Estimates, from a fitted model

# ML-estimated Debye temperature Θ_D [K]; ML-estimated bulk modulus [GPa]; ML-estimated atomic volume [Å^3]; ML-estimated Young modulus [GPa]; ML-estimated thermal conductivity [W m⁻¹ K⁻¹]
CaS2Pd5 = 237 117 16.61 100 11
Li0.6CoO1.98S0.02 = 495 132 9.05 150 6.4
Ag10In7 = 190 73 19.76 65 54
Fe3Si0.71P0.29 = 453 164 11.51 210 10
NiPt2Te2 = 206 106 18.89 90 15
Co3SbRh = 306 159 13.62 160 14
NaNi3Ge2 = 320 93 14.95 100 24
CeCrSi3 = 370 104 16.92 180 3.9
Sm2Mo3H8O16 = 334 51 11.80 62 1.6
Hf0.1Nb0.9 = 243 164 18.48 90 24
V2GaO = 432 166 11.96 180 6.0
CoSbSe = 371 112 18.25 180 6.3
FeLi7C2PO8 = 550 64 9.92 90 2.5
La2SrP2 = 259 56 29.6 75 9
Ir4Si5 = 337 217 14.32 240 21
LiYGe (P-62m) = 393 65 20.3 120 3.1